A fitted model's guesses for real and hypothetical materials (not simulated directly)

## rhombohedral LiCoGeTeO5 (R-3)
ML-r2SCAN+U results
m_h: 7.2 m_e

## monoclinic barium yttrium protactinium oxide Ba2YPaO6 (C2/m)
ML-r2SCAN meta-GGA results
m_h: 1.77 m_e

## triclinic iron titanium oxide Fe2Ti2O7 (P-1)
ML-r2SCAN+U results
m_h: 6.1 m_e

## tetragonal barium calcium cobalt oxide Ba2Ca3Co10O15 (I-42m)
ML-r2SCAN meta-GGA results
m_h: 5.9 m_e

## rhombohedral cesium potassium lithium antimonide Cs3K3Li6Sb4 (R-3m)
ML-r2SCAN+rVV10 results
m_h: 1.03 m_e

## orthorhombic sodium lithium gallium antimonide Na2LiGaSb2 (Ibam)
ML-r2SCAN+rVV10 results
m_h: 0.47 m_e

## monoclinic In4H4Se3S (P2)
ML-r2SCAN+rVV10 results
m_h: 1.13 m_e

## rhombohedral LaSAt (R-3m)
ML-r2SCAN+rVV10 results
m_h: 1.14 m_e

## tetragonal Sm2SiPdS2N2O2 (I-42m)
ML-r2SCAN meta-GGA results
m_h: 1.04 m_e

## CsAg2SbCl8 (R-3)
ML-r2SCAN+rVV10 results
m_h: 3.9 m_e

## hexagonal NaBC (P63/mmc)
ML-r2SCAN meta-GGA results
m_h: 0.58 m_e

## Mg2MnH6 (Fm-3m)
ML-r2SCAN meta-GGA results
m_h: 8.5 m_e

## SrV5O7 (P21/c)
ML-r2SCAN+U results
m_h: 6.5 m_e

## tetragonal magnesium mercury cadmium sulfide MgHg2Cd2S5 (I-4m2)
ML-r2SCAN+rVV10 results
m_h: 0.96 m_e

## hexagonal copper rhenium chloride CuReCl4 (P63/mmc)
ML-r2SCAN+rVV10 results
m_h: 3.9 m_e

## monoclinic Rb4Sb2SnAs4 (Cc)
ML-r2SCAN+rVV10 results
m_h: 2.38 m_e

## cubic Th3(BO3)4 (I-43d)
ML-r2SCAN meta-GGA results
m_h: 3.3 m_e

## AgCo2ScCl8 (C2/m)
ML-r2SCAN+U+rVV10 results
m_h: 3.18 m_e

## orthorhombic Al2Te2S (Imm2)
ML-r2SCAN+rVV10 results
m_h: 0.84 m_e

## tetragonal scandium nickel oxide Sc2NiO4 (I4/mmm)
ML-r2SCAN+U results
m_h: 1.20 m_e

## monoclinic C8H10K2N2Ni (P21/c)
ML-r2SCAN+rVV10 results
m_h: 9.0 m_e

## triclinic KNaAg2GeCl6 (P-1)
ML-r2SCAN+rVV10 results
m_h: 1.84 m_e

## trigonal magnesium cobalt chloride Mg2CoCl6 (P-31m)
ML-r2SCAN+U+rVV10 results
m_h: 4.3 m_e

## monoclinic Si4B4O7N4H2 (C2)
ML-r2SCAN meta-GGA results
m_h: 3.18 m_e

## monoclinic rubidium copper gold iodide Rb2CuAuI6 (C2/m)
ML-r2SCAN+rVV10 results
m_h: 0.54 m_e

## tetragonal francium manganese arsenide FrMnAs (P4/nmm)
ML-r2SCAN+rVV10 results
m_h: 0.73 m_e

## monoclinic KVO2(SO4)·3H2O (P21)
ML-r2SCAN meta-GGA results
m_h: 20.9 m_e

## trigonal cesium zirconium fluoride Cs2ZrF6 (P-3m1)
ML-r2SCAN meta-GGA results
m_h: 21.4 m_e

## monoclinic hafnium zirconium neptunium selenide Hf2Zr3NpSe18 (Pm)
ML-r2SCAN+rVV10 results
m_h: 1.08 m_e

## cubic cadmium beryllium selenide CdBe3Se4 (P-43m)
ML-r2SCAN+rVV10 results
m_h: 0.71 m_e

## tetragonal thallium silver titanium sulfide Tl2Ag2TiS4 (I-42m)
ML-r2SCAN+rVV10 results
m_h: 1.02 m_e

## orthorhombic Sr5Bi2Se2S6 (Pna21)
ML-r2SCAN+rVV10 results
m_h: 0.78 m_e